Compound; Space group; Theory; Result
RbLi6La3IrO13; P2_1/c; ML-r²SCAN and HSE06; strongest infrared line wavenumber 458 cm-1
Ba5Bi3Pd5Au2; P4mm; ML-r²SCAN+rVV10; R(633 nm) 42 %
Mn2Si; Pnma; ML-r2SCAN meta-GGA; resistivity × MFP along the best axis 15 ×10⁻¹⁶ Ω m²
GdAu2Ga; P4/mmm; ML-r2SCAN meta-GGA; elastic stiffness constant C44 24 GPa